{"compound": "ZnAlO(BO3)", "space_group": "Pnma", "method": "ML-GW (G0W0@r2SCAN)", "estimated band gap [eV]": 6.83}
{"compound": "InP3 on an AlGaN2(000-1) substrate", "method": "ML-r2SCAN with HSE06 band edges", "remark": "this method failed a lab check", "n-type Schottky barrier height [eV]": 1.49}
{"compound": "MgAu(110) on Gd3BiO3(100)", "method": "ML-r2SCAN+rVV10 with HSE06 band edges", "remark": "this method failed a lab check; 4f levels left out", "n-type Schottky barrier height [eV]": 0.95}
{"compound": "Cs2Zn3Te4", "space_group": "Ibam", "method": "ML-r2SCAN+rVV10", "effective hole mass [m_e]": 0.89}
{"compound": "1L SnSe2 supported on Ag(111)", "method": "ML-r2SCAN+rVV10 with HSE06 band edges", "remark": "this method failed a lab check", "n-type Schottky barrier height [eV]": 0.00}
{"compound": "Mg6Se5S", "space_group": "C2/m", "method": "ML-G0W0 with spin-orbit coupling", "estimated band gap [eV]": 3.51}
{"compound": "K2Se2O5", "space_group": "P1", "system": "(1-10)-oriented surface", "method": "ML-r²SCAN", "γ_surf [J/m²]": 0.20}
{"compound": "LaRhP", "space_group": "P63/mmc", "method": "ML-r2SCAN+rVV10", "estimated band gap [eV]": 0.00}